Estimates for ideal, clean interfaces

crystal  method  remark  ideal work of separation [J/m²]
Ba2CaWO6(110) with a Ba2ZrO4(001) overlayer  ML-estimated r²SCAN+rVV10  -  2.24
Pm-3m ErMg(111) on Fm-3m LiBr(110)  ML-estimated r²SCAN+rVV10  this method failed a lab check: work of separation  0.67
CoPt(100) with a VIr3(110) overlayer  ML-estimated r²SCAN+rVV10  -  6.52
I4/mcm Ir3Si(101) on Pnma BaI2(001)  ML-estimated r²SCAN+rVV10  this method failed a lab check: work of separation  0.93